| Compound | Space group | Case | Functional | E_vac − E_VBM [eV] |
|---|---|---|---|---|
| BLa7O12 | R-3 | (0001) surface, from the bulk band edges | ML-DFT-HSE06 | 5.7 |
| ZrAs2S6 | P212121 | (010) surface, from the bulk band edges | ML-DFT-HSE06 | 6.9 |
| (11-20)-oriented VGaO3 surface | R-3c | from the bulk band edges | ML-r2SCAN+U | 5.6 |
| (100)-oriented Sn2GeF8 surface | C2/m | from the bulk band edges | ML-DFT-HSE06 | 7.1 |
| AuMgO4 | C2/c | (010) surface, from the bulk band edges | ML-DFT-r2SCAN | 7.2 |
| (10-1)-oriented C12H8N6 surface | P2_1/c | from the bulk band edges | ML-DFT-r2SCAN | 6.1 |
| (001)-oriented BOCl surface | P2_1/c | from the bulk band edges | ML-DFT-r2SCAN | 8.2 |
| (111)-oriented ordered In0.75Al0.25Sb surface | P-43m | from the bulk band edges | ML-DFT-HSE06 | 4.8 |